Estimates for ideal, clean interfaces

estimated r2SCAN+rVV10 run on F-43m GaP(111)A on P63mc CdBr2(0001) [4H polytype] finished: work of separation = 0.3 J m-2
estimated r2SCAN+rVV10 run on P63/mmc Hf2S(10-10) on Pm-3m PrB6(111) finished: work of separation = 1.6 J m-2